Estimated by a model fitted to DFT

ML-predicted r2SCAN+rVV10 run on film of B2 TbMg (110) on cubic GaN (110) (remark: this method failed a lab check: work of separation) finished: work of separation = 2.7 J/m2
ML-predicted r2SCAN+rVV10 run on Ir(001) on C(111) (diamond structure) (remark: this method failed its lab check) finished: work of separation = 2.86 J/m2
ML-predicted r2SCAN+rVV10 run on film of fcc Rh (100) on tetragonal InGaSb₂ (001) [zincblende (100)] (remark: this method failed a lab check: work of separation) finished: work of separation = 3.41 J/m2
ML-predicted r2SCAN+rVV10 run on Cmcm Nb2B3(010) on I4/mmm ZrAl3(001) finished: work of separation = 3.58 J/m2
ML-predicted r2SCAN+rVV10 run on Ir (111)–MgO (001) interface (remark: this method failed a lab check: a work of adhesion's change between two substrates) finished: work of separation = 1 J/m2
ML-predicted r2SCAN+rVV10 run on P63/mmc Dy(10-10) on Pm-3m TiRu(111) finished: work of separation = 3.68 J/m2
ML-predicted r2SCAN+rVV10 run on film of cubic HfRu (110) on cubic SnTe (111) (remark: this method failed a lab check: work of separation) finished: work of separation = 1.98 J/m2
ML-predicted r2SCAN+rVV10 run on film of hexagonal Tc (0001) on δ-ZnCl₂ (110) (remark: this method failed a lab check: work of separation) finished: work of separation = 0.96 J/m2
ML-predicted r2SCAN+rVV10 run on film of tetragonal TiAl (001) on tetragonal Ni₃P (101) finished: work of separation = 4.68 J/m2
ML-predicted r2SCAN+rVV10 run on film of α-Ti₃SiC₂ (101̄2) on tetragonal CuMnAs (100) finished: work of separation = 2.45 J/m2
ML-predicted r2SCAN+rVV10 run on film of hexagonal Pt₂B (101̄0) on cubic BAs (111)B (remark: this method failed a lab check: work of separation) finished: work of separation = 2.83 J/m2
ML-predicted r2SCAN+rVV10 run on W(110) on TaSi2(11−21) (C40 structure) (remark: this method has passed no lab check, and failed one on pairs that react) finished: work of separation = 4.58 J/m2
ML-predicted r2SCAN+rVV10 run on Fm-3m Ca(110) on Fm-3m LaH2(111) finished: work of separation = 0.81 J/m2
ML-predicted r2SCAN+rVV10 run on film of monoclinic As₂Te₃ (001) on trigonal CaI₂ (0001) finished: work of separation = 0.19 J/m2
ML-predicted r2SCAN+rVV10 run on film of cubic BaSe (100) on cubic Rb₂TeCl₆ (100) finished: work of separation = 0.2 J/m2
ML-predicted r2SCAN+rVV10 run on film of tetragonal TiSb₂ (110) on trigonal GeO₂ (101̄0) (remark: this method failed a lab check: work of separation) finished: work of separation = 2.81 J/m2
ML-predicted r2SCAN+rVV10 run on film of trigonal PtSe₂ (0001) on hexagonal BaAgSb (0001) (remark: this method failed a lab check: work of separation) finished: work of separation = 0.62 J/m2
ML-predicted r2SCAN+rVV10 run on film of cubic Cu₃Au (111) on β-Mg₂Si (111) (remark: this method failed a lab check: work of separation) finished: work of separation = 1.55 J/m2
ML-predicted r2SCAN+rVV10 run on I-42d MgSiAs2(100) on Pnma CaH2(001) finished: work of separation = 1.51 J/m2
ML-predicted r2SCAN+rVV10 run on film of tetragonal Nb₄O₅ (100) on tetragonal Ti₅Si₄ (101) finished: work of separation = 3.55 J/m2
ML-predicted r2SCAN+rVV10 run on film of cubic NbN (100) on orthorhombic ScGe₂ (021) finished: work of separation = 1.71 J/m2
ML-predicted r2SCAN+rVV10 run on P4/mmm TaRu(101) on P21/m MoTe2(001) finished: work of separation = 1.62 J/m2
ML-predicted r2SCAN+rVV10 run on Pm-3m ScRh3(111) on Fm-3m Li2Te(111) (remark: this method failed a lab check: work of separation) finished: work of separation = 1.09 J/m2
ML-predicted r2SCAN+rVV10 run on film of tetragonal WB (001) on fcc Cu (100) finished: work of separation = 3.95 J/m2